ML estimates for real and hypothetical materials.

Zr3Mn deposited on Al2O3 by ML-r²SCAN (remark: a learned potential made the glass; this method failed a lab check) -> effective work function 3.65 eV